The following values are all machine-learning estimates of the named functional's results, rather than calculations or measurements. Some random noise has been added.

In estimated r²SCAN, the segregation energy (minimum dopant energy over interface sites minus its energy within the semiconductor) associated with Er$_5$Si$_3$ on silicon(001) with a single carbon interstitial at the interface (remark: an idealized interface) is -3.23 eV.
Turning to an interstitial palladium atom at the junction of Ir$_2$Si and silicon(111) (remark: an idealized interface), the estimated r²SCAN best-site segregation energy (interface minus semiconductor interior) amounts to -1.9 eV.
The estimated r²SCAN number for the minimum segregation energy (interface minus semiconductor interior, at the most favourable site) of substitutional beryllium where LaZn meets silicon(001) (remark: an idealized interface) is -2.2 eV.
What does estimated r²SCAN give for the minimum segregation energy (interface minus semiconductor interior, at the most favourable site) of interstitial vanadium where zirconium monosilicide meets germanium(110) (remark: an idealized interface)? -2.6 eV.
